This document contains no calculations or measurements, only machine-learned estimates of what each named method would give. Some random noise has been added.

What does ML-hybrid DFT (HSE06) give for the E_bind (energy cost of separating the pair) for neutral defects of the copper–sulfur complex (Cu_i–S_i) in diamond cubic silicon (Fd-3m)? 0.9 eV.
With ML-hybrid DFT (HSE06), the association energy (energy released on pairing) for neutral defects for the Pd_Ge-Na_i associate in zinc blende Si0.5Ge0.5 (modeled as an ordered alloy) is 1.6 eV.
Property: work of adhesion (energy per area to part the interface into relaxed surfaces, leaving the impurity where the energy is lower); system: an overlayer of Cu(111) on Ga₂O₃(100) (β-gallia structure) with 3.8e14 F atoms per square centimetre at the buried interface (remark: this method failed a lab check: a work of adhesion's change between two substrates); ML-r2SCAN+rVV10 value: 0.7 J/m2.
The ML-hybrid DFT (HSE06) result for the binding energy Eb (neutral defects, positive means attraction) of a pair made of interstitial silver and phosphorus substituting for zirconium (Agᵢ–P_Zr) in monoclinic zirconium oxide (P2₁/c, monoclinic) is about 1.2 eV.
Turning to the Be2Se2V cluster in diamond-cubic Ge (remark: all defects neutral), the ML-hybrid DFT (HSE06) total binding energy amounts to about 5.5 eV.
Question: For a vacancy with four C on neighbouring lattice sites in diamond cubic silicon with an extra Pd atom between lattice sites attached (remark: all defects neutral), what is the incremental interstitial binding energy in ML-hybrid DFT (HSE06)? Answer: 1.56 eV.
In ML-hybrid DFT (HSE06), the Eb for neutral defects (energy released on pairing) associated with a substitutional Br impurity at the Si site next to a substitutional Mg impurity at the Ge site (Br_Si–Mg_Ge) in zinc-blende SiGe (long-range-ordered alloy) is 2.7 eV.
The ML-hybrid DFT (HSE06) number for the complex binding energy for neutral pair from neutral constituents (positive = bound) of the complex formed by an O vacancy and N on the O site in anatase titania (I4$_1$/amd) is 1.6 eV.
Turning to the Ru interstitial paired with the H interstitial (Ru_i–H_i) in 4H-SiC (P6_3mc, hexagonal), the ML-hybrid DFT (HSE06) pairing energy (> 0 is attractive) for neutral defects amounts to 2.2 eV.
The predicted binding energy (positive if they attract) (between neutral defects) for a pair made of vanadium substituting for indium and an interstitial zinc atom in ZB InP, using ML-hybrid DFT (HSE06), is 0.8 eV.
The short answer is that the ML-DFT (r2SCAN) best-site segregation energy (interface minus semiconductor interior) for the P_Si substitutional defect at the interface between YGa₆ and SiGe(001) (remark: an idealized interface) is -0.8 eV.
Turning to the Ir(111)/In₂O₃(0001) (corundum structure) junction incorporating 2.5 Mn atoms per square nanometre (remark: this method failed a lab check: a work of adhesion's change between two substrates), the ML-r2SCAN+rVV10 work of separation (relaxed, with the impurity staying on whichever surface gives the lower energy) amounts to about 2.56 J/m2.
Within the ML-DFT (r2SCAN) approximation, the interfacial segregation energy (energy at the preferred interface site, taking the semiconductor interior as zero) for YPd₃ (relaxed from COD 1522384) on Si(001) with an extra Mo atom between lattice sites at the interface (remark: an idealized interface) takes the value -2.2 eV.
For a defect pair of Hf at an interstitial site and vanadium substituting for Si in zinc-blende Si0.5Ge0.5 (modeled as an ordered alloy), the ML-hybrid DFT (HSE06) pairing energy (energy released on pairing) for neutral pair from neutral constituents is 2.1 eV.
The table lists the ML-hybrid DFT (HSE06) binding energy (positive if they attract) (between neutral defects) for the Sn-Mn pair (SnZn–MnZn) in zinc-blende ZnSe as 1.22 eV.
Entry for WSi₂(001) (molybdenum disilicide structure) covered first with 0.33 ML of B and then with Al₃Sc(111) (remark: this method has passed no lab check, and failed one on pairs that react): ML-r2SCAN+rVV10 relaxed work of separation = about 2.64 J/m2.
